Estimates for ideal, clean interfaces

With surrogate r2SCAN+rVV10, we obtain for rhombohedral Bi₂Te₂Se(0001) on a monoclinic In₂Ge₂O₇(010) substrate an interfacial work of separation of 0.44 J/m^2.
Calculations on orthorhombic YBO₃(100) on a TiO₂(110) (P4₂/mnm) substrate with surrogate r2SCAN+rVV10 yield an interfacial work of separation of 1.43 J/m^2.
Calculations on face-centered cubic Pd(111) on a cubic InSb(110) substrate with surrogate r2SCAN+rVV10 (remark: this method failed a lab check: work of separation) yield an interfacial work of separation of 2.27 J/m^2.
With surrogate r2SCAN+rVV10, we obtain for D0a Cu₃Al(021) on an orthorhombic Ru₂Si(001) substrate an interfacial work of separation of 4.02 J/m^2.